Calculated results with some random noise added

* GeO2 [P42/mnm], Ta migration by the vacancy mechanism, rutile, on Ge's site, paired with a vacancy of Ge, charge -3: approximate hybrid DFT (HSE06) migration barrier (along [0 0 1]) 4.51 eV